At the ML-r²SCAN with hybrid band edges level, Si₀.₉Ca₀.₁O₁.₉ in contact with InP (remark: a learned potential made the glass; this method failed a lab check) shows an electron injection barrier of 4.15 eV.
At the ML-r²SCAN with hybrid band edges level, amorphous Ti0.8Al0.2O1.9 on GaN (remark: a learned potential made the glass; this method failed a lab check) shows an electron injection barrier of 0.81 eV.
According to ML-r²SCAN with hybrid band edges, Sm₀.₉Al₀.₁O₁.₀₉N₀.₂₇ in contact with Ge (remark: a learned potential made the glass; this method failed a lab check; 4f levels left out) has an electron injection barrier of 1.92 eV.
According to ML-r²SCAN with hybrid band edges, amorphous Ti0.9Lu0.1O1.95 on GaN (remark: a learned potential made the glass; this method failed a lab check) has an electron injection barrier of 0.64 eV.
According to ML-r²SCAN with hybrid band edges, Zr₀.₉Be₀.₁O₁.₉ in contact with 1L MoSe₂ (remark: a learned potential made the glass; this method failed a lab check) has an electron injection barrier of 1.51 eV.
At the ML-r²SCAN with hybrid band edges level, Ti₀.₈Re₀.₂O₂ in contact with 1L WS₂ (remark: a learned potential made the glass; this method failed a lab check) shows an electron injection barrier of -0.06 eV.
At the ML-r²SCAN with hybrid band edges level, amorphous Sc0.8Ga0.2O1.5 on 4H-SiC (remark: a learned potential made the glass; this method failed a lab check) shows an electron injection barrier of 0.49 eV.
At the ML-r²SCAN with hybrid band edges level, Mg₀.₉Ba₀.₁O in contact with Si (remark: a learned potential made the glass; this method failed a lab check) shows an electron injection barrier of 1.41 eV.
According to ML-r²SCAN with hybrid band edges, amorphous Hf0.8Ta0.2O2.1 on GaN (remark: a learned potential made the glass; this method failed a lab check) has an electron injection barrier of 1.71 eV.
According to ML-r²SCAN with hybrid band edges, SrZrO₃ in contact with 4H-SiC (remark: a learned potential made the glass; this method failed a lab check) has an electron injection barrier of 0.11 eV.
At the ML-r²SCAN with hybrid band edges level, Sm₀.₆Al₀.₄O₁.₅ in contact with GaN (remark: a learned potential made the glass; this method failed a lab check; 4f levels left out) shows an electron injection barrier of 1.75 eV.
According to ML-r²SCAN with hybrid band edges, amorphous Al0.8P0.2O1.5 on monolayer WSe2 (remark: a learned potential made the glass; this method failed a lab check) has an electron injection barrier of 1.61 eV.
According to ML-r²SCAN with hybrid band edges, Al₀.₈Sr₀.₂O₁.₄ in contact with SiGe₃ (remark: a learned potential made the glass; this method failed a lab check) has an electron injection barrier of 2.44 eV.
According to ML-r²SCAN with hybrid band edges, Ho₂Ti₂O₇ in contact with GaN (remark: a learned potential made the glass; this method failed a lab check; 4f levels left out) has an electron injection barrier of 1.05 eV.
According to ML-r²SCAN with hybrid band edges, amorphous Ge0.6Sc0.4O1.8 on monolayer MoTe2 (remark: a learned potential made the glass; this method failed a lab check) has an electron injection barrier of 0.73 eV.
According to ML-r²SCAN with hybrid band edges, Al₀.₇Si₀.₃O₁.₆₅ in contact with 1L MoTe₂ (remark: a learned potential made the glass; this method failed a lab check) has an electron injection barrier of 1.66 eV.
At the ML-r²SCAN with hybrid band edges level, AlO₁.₂₉N₀.₁₄ in contact with SiGe₃ (remark: a learned potential made the glass; this method failed a lab check) shows an electron injection barrier of 2.20 eV.
At the ML-r²SCAN with hybrid band edges level, Si₀.₉Nd₀.₁O₁.₉₅ in contact with Ga₂AsSb (remark: a learned potential made the glass; this method failed a lab check; 4f levels left out) shows an electron injection barrier of 3.88 eV.
According to ML-r²SCAN with hybrid band edges, Zr₀.₇Ga₀.₃O₁.₃₅N₀.₃₄ in contact with InP (remark: a learned potential made the glass; this method failed a lab check) has an electron injection barrier of 1.77 eV.
According to ML-r²SCAN with hybrid band edges, DyO₁.₀₉N₀.₂₇ in contact with 3C-SiC (remark: a learned potential made the glass; this method failed a lab check; 4f levels left out) has an electron injection barrier of 1.91 eV.
At the ML-r²SCAN with hybrid band edges level, La₂Sn₂O₇ in contact with Ge (remark: a learned potential made the glass; this method failed a lab check) shows an electron injection barrier of 1.03 eV.
According to ML-r²SCAN with hybrid band edges, amorphous Sn0.9Ta0.1O1.76N0.2 on 4H-SiC (remark: a learned potential made the glass; this method failed a lab check) has an electron injection barrier of -1.67 eV.
According to ML-r²SCAN with hybrid band edges, Dy₂Zr₂O₇ in contact with GaN (remark: a learned potential made the glass; this method failed a lab check; 4f levels left out) has an electron injection barrier of 1.46 eV.
At the ML-r²SCAN with hybrid band edges level, Hf₀.₆Ti₀.₄O₂ in contact with 4H-SiC (remark: a learned potential made the glass; this method failed a lab check) shows an electron injection barrier of 0.11 eV.
At the ML-r²SCAN with hybrid band edges level, Sn₀.₈La₀.₂O₁.₉ in contact with 4H-SiC (remark: a learned potential made the glass; this method failed a lab check) shows an electron injection barrier of -1.63 eV.
According to ML-r²SCAN with hybrid band edges, N₂Nd₂O₅ in contact with GaAs (remark: a learned potential made the glass; this method failed a lab check; 4f levels left out) has an electron injection barrier of 1.44 eV.
At the ML-r²SCAN with hybrid band edges level, amorphous Al0.5Ge0.5N1.17 on GaN (remark: a learned potential made the glass; this method failed a lab check) shows an electron injection barrier of 0.79 eV.
At the ML-r²SCAN with hybrid band edges level, amorphous Sc2Sn2O7 on AlGaAs2 (remark: a learned potential made the glass; this method failed a lab check) shows an electron injection barrier of -0.47 eV.
At the ML-r²SCAN with hybrid band edges level, Ta₀.₇Ho₀.₃O₂.₂ in contact with 4H-SiC (remark: a learned potential made the glass; this method failed a lab check; 4f levels left out) shows an electron injection barrier of 0.32 eV.
At the ML-r²SCAN with hybrid band edges level, Si₀.₈Ti₀.₂O₂ in contact with Si₃Ge (remark: a learned potential made the glass; this method failed a lab check) shows an electron injection barrier of 1.92 eV.
At the ML-r²SCAN with hybrid band edges level, amorphous La0.6Ga0.4O1.5 on 4H-SiC (remark: a learned potential made the glass; this method failed a lab check) shows an electron injection barrier of 0.11 eV.
At the ML-r²SCAN with hybrid band edges level, SmPO₄ in contact with 4H-SiC (remark: a learned potential made the glass; this method failed a lab check; 4f levels left out) shows an electron injection barrier of 2.60 eV.